Ta3V3Sn2 (R32) was studied in ML-DFT (r2SCAN), where its average elastic wave velocity vm equals 2.3 km/s.
Within ML-DFT (r2SCAN), LuPtSbO6 (P312) is found to have an average elastic wave velocity vm of 3.4 km/s.
Within ML-DFT (r2SCAN), ScMg2HfCu2Au2 (P-4m2) is found to have an average elastic wave velocity vm of 2.3 km/s.
LaAg2InGa (Pm-3m) was studied in ML-DFT (r2SCAN), where its average elastic wave velocity vm equals 2.0 km/s.
NaUNbO6 (P2_1/c) was studied in ML-DFT (r2SCAN), where its average elastic wave velocity vm equals 2.7 km/s.
Within ML-DFT (r2SCAN), Ti3Se4 (C2/m) is found to have an average elastic wave velocity vm of 3.3 km/s.
Within ML-DFT (r2SCAN), Ca3ZnAl (Cmcm) is found to have an average elastic wave velocity vm of 3.2 km/s.
RuTiNbMn (P4mm) was studied in ML-DFT (r2SCAN), where its average elastic wave velocity vm equals 4.0 km/s.
La3Cu2Pt2Au (Amm2) was studied in ML-DFT (r2SCAN), where its average elastic wave velocity vm equals 1.7 km/s.
Within ML-DFT (r2SCAN), Mg2Mn4Ga9FeRu2 (Ibam) is found to have an average elastic wave velocity vm of 3.1 km/s.
Within ML-DFT (r2SCAN), SrIrGe (R3) is found to have an average elastic wave velocity vm of 2.0 km/s.
Within ML-DFT (r2SCAN), La3Pt2CuIn3 (P-62m) is found to have an average elastic wave velocity vm of 2.2 km/s.